Machine-learning estimates, not calculations

Q: What does ML-predicted r2SCAN+rVV10 give for hexagonal Hf₂S (0001) deposited on cubic TiN (100)?
A: The W_sep is 3.2 J/m^2.

Q: What does ML-predicted r2SCAN+rVV10 give for cubic Pd (100) deposited on cubic ErMg (111)?
A: The W_sep is 4.4 J/m^2.

Task: estimate the ML-predicted r2SCAN+rVV10 result for orthorhombic BaAg₂ (121) deposited on tetragonal IrO₂ (100).
Answer: W_sep 2.4 J/m^2

Q: What does ML-predicted r2SCAN+rVV10 give for Pbam Ru5Si3(110) on Pm-3m CoAl(110)?
A: The W_sep is 4.6 J/m^2.

Task: estimate the ML-predicted r2SCAN+rVV10 result for monoclinic NbAs₂ (001) deposited on cubic Li (110).
Answer: W_sep 2.5 J/m^2

Q: What does ML-predicted r2SCAN+rVV10 give for cubic Cu (100) deposited on tetragonal HfH₂ (101)?
A: The W_sep is 2.6 J/m^2.

Q: What does ML-predicted r2SCAN+rVV10 give for hexagonal Na₃Sb (0001) deposited on orthorhombic AlGaN₂ (010) [wurtzite (10-10)]?
A: The W_sep is 0.9 J/m^2.

Q: What does ML-predicted r2SCAN+rVV10 give for P63/mmc ScAl3C3(0001) on Pn-3m Cu2O(111)?
A: The W_sep is 1.9 J/m^2.

Q: What does ML-predicted r2SCAN+rVV10 give for TaN (101̄1) [P6̄2m] deposited on cubic K (110)?
A: The W_sep is 1.1 J/m^2.

Task: estimate the ML-predicted r2SCAN+rVV10 result for cubic LaNi₂ (110) deposited on hexagonal MoP (101̄1).
Answer: W_sep 3.2 J/m^2

Task: estimate the ML-predicted r2SCAN+rVV10 result for P4/mmm FePt(101) on P63mc MgTe(10-10) (remark: this method failed a lab check: work of separation).
Answer: W_sep 1.2 J/m^2

Q: What does ML-predicted r2SCAN+rVV10 give for cubic LaPb₃ (110) deposited on orthorhombic RuP₂ (010) (remark: this method failed a lab check: work of separation)?
A: The W_sep is 1.9 J/m^2.

Q: What does ML-predicted r2SCAN+rVV10 give for Pd (001) bonded to HfGeO₄ (001) (remark: this method failed a lab check: a work of adhesion's change between two substrates)?
A: The W_sep is 1 J/m^2.

Q: What does ML-predicted r2SCAN+rVV10 give for cubic HfC (100) deposited on cubic RhSi (110)?
A: The W_sep is 2.7 J/m^2.

Task: estimate the ML-predicted r2SCAN+rVV10 result for monoclinic Ir₄Si₅ (001) deposited on tetragonal Bi₂O₂Se (101) (remark: this method failed a lab check: work of separation).
Answer: W_sep 1.2 J/m^2

Task: estimate the ML-predicted r2SCAN+rVV10 result for orthorhombic Ir₃Si₄ (100) deposited on trigonal Ni₂In₃ (0001).
Answer: W_sep 2.5 J/m^2

Task: estimate the ML-predicted r2SCAN+rVV10 result for trigonal Ti₂O (101̄0) deposited on tetragonal AgGaTe₂ (110) (remark: this method failed a lab check: work of separation).
Answer: W_sep 2.6 J/m^2

Task: estimate the ML-predicted r2SCAN+rVV10 result for Fm-3m TaC(100) on I4/mmm ZrH2(112).
Answer: W_sep 2.1 J/m^2

Q: What does ML-predicted r2SCAN+rVV10 give for Fm-3m Au(110) on Pm-3m ThTe(110)?
A: The W_sep is 2.3 J/m^2.

Q: What does ML-predicted r2SCAN+rVV10 give for hexagonal GaS (0001) deposited on orthorhombic CaPtO₃ (010)?
A: The W_sep is 0.7 J/m^2.

Q: What does ML-predicted r2SCAN+rVV10 give for AgMg (110) bonded to Ti-terminated TiB₂ (0001) (remark: this method has passed no lab check, and failed one on pairs that react)?
A: The W_sep is 3.2 J/m^2.

Q: What does ML-predicted r2SCAN+rVV10 give for Al(001) on WO2(111) (tugarinovite structure) (remark: this method has passed no lab check, and failed one on pairs that react)?
A: The W_sep is 1.9 J/m^2.

Q: What does ML-predicted r2SCAN+rVV10 give for tetragonal MoO₂ (101) deposited on monoclinic Pd₅B₂ (100)?
A: The W_sep is 2.6 J/m^2.

Q: What does ML-predicted r2SCAN+rVV10 give for orthorhombic IrSi (010) deposited on hexagonal YGa₂ (101̄1)?
A: The W_sep is 2.8 J/m^2.